| crystal | symmetry | system | functional | remark | result |
|---|---|---|---|---|---|
| orthorhombic AlP<sub>2</sub> | Cmc2<sub>1</sub> | - | ML-HSE06 | - | predicted E<sub>g</sub> (direct) 1.88 eV |
| monoclinic Ga<sub>4</sub>TiO<sub>8</sub> | C2/m | interstitial nitrogen | ML-r2SCAN, against HSE06's band edges | - | deepest defect transition level, from the nearer of the VBM and CBM 2.01 eV |
| rhombohedral SrAl<sub>2</sub>O(BO<sub>3</sub>)<sub>2</sub> | R32 | vacancy on the oxygen sublattice, in the growth that favours it most | ML-r2SCAN with HSE06 band edges | further charges may be stable | ΔE<sub>f</sub>(q = +1) with the Fermi energy at the VBM -0.72 eV |
| rhombohedral AgNbF<sub>6</sub> | R-3 | - | ML-r2SCAN | - | valence-band separation E<sub>v1</sub> − E<sub>v2</sub> 0.003 eV |
| hexagonal CaIn<sub>12</sub>O<sub>19</sub> | P6<sub>3</sub>/mmc | - | ML-r2SCAN shifted to the HSE06 gap | - | refractive index at 589 nm for light polarized along c 2.02 |
| monoclinic La<sub>5</sub>ZrAs<sub>6</sub> | C2/m | - | ML-r2SCAN | - | negative ratio of transverse to axial strain 0.245 |
| rhombohedral sodium magnesium fluoride (NaMgF<sub>3</sub>) | R3c | - | ML-r2SCAN with spin–orbit coupling | - | spin splitting of the conduction band 0.0 meV |
| orthorhombic palladium tetrafluoride (PdF<sub>4</sub>) | Fdd2 | - | ML-r2SCAN | - | vibrational frequency with the highest IR intensity 563 1/cm |